Properties predicted by machine learning (not calculations).

Fm-3m TaN(100) on Fd-3m Ge(110) by ML-r²SCAN+rVV10 (remark: this method failed a lab check) -> work of separation (WoS) 1.85 J/m^2
Bi4Si3O12(110) covered by YPt3(110) by ML-r²SCAN+rVV10 (remark: this method failed a lab check) -> work of separation (WoS) 1.75 J/m^2
Lu2Si2O7(110) covered by CsICl2(11-20) by ML-r²SCAN+rVV10 (remark: this method failed a lab check) -> work of separation (WoS) 0.39 J/m^2
CaMg2N2(10-11) covered by Xe(111) by ML-r²SCAN+rVV10 (remark: this method failed a lab check) -> work of separation (WoS) 0.13 J/m^2
Si(110) covered by Si(111), fit 4 by ML-r²SCAN+rVV10 (remark: this method failed a lab check) -> work of separation (WoS) 3.07 J/m^2
Pnma TaVO5(100) on F-43m GaAs(100), fit 2 by ML-r²SCAN+rVV10 (remark: this method failed a lab check) -> work of separation (WoS) 0.56 J/m^2
Fe(110) covered by Pd(111) by ML-r²SCAN+rVV10 (remark: this method failed a lab check) -> work of separation (WoS) 4.95 J/m^2
SnO2(110) covered by LiI(111), fit 3 by ML-r²SCAN+rVV10 (remark: this method failed a lab check) -> work of separation (WoS) 0.70 J/m^2